{"compound": "Sc6WO12", "space_group": "R-3", "system": "v_Sc^{0}, Sc-rich chemical potentials", "method": "ML-r2SCAN", "change in net magnetisation [Bohr magnetons]": 1.0}
{"compound": "MgAg2SnSe2S2", "space_group": "C2", "system": "temp. 300 K", "method": "ML-r2SCAN+rVV10", "κL at 100 nm grain size [W/m·K]": 0.5}
{"compound": "Tb3Ni2Ga9", "space_group": "Immm", "method": "ML-r2SCAN", "avg. Im ε_inter for λ from 800 to 2500 nm": 35}
{"compound": "Y6SiTe3S2", "space_group": "C2/m", "method": "ML-r2SCAN+rVV10", "elastic constant C11 [GPa]": 139}
{"compound": "Mg2Pt3Au3", "space_group": "P63/mcm", "method": "ML-r2SCAN", "lowest volume plasmon energy Ep [eV]": 17}
{"compound": "K6CoF12", "space_group": "P-1", "method": "ML-r2SCAN", "zero-point energy [meV per atom]": 41}
{"compound": "Ba2NiTe3O12", "space_group": "R-3m", "method": "ML-r2SCAN+U", "ferromagnetic stabilization energy relative to the lowest competing magnetic order [meV per magnetic atom]": -2}
{"compound": "BiInS3", "space_group": "Pnma", "method": "ML-r2SCAN+rVV10 and r2SCAN", "centre of the most intense infrared absorption band [1/cm]": 135}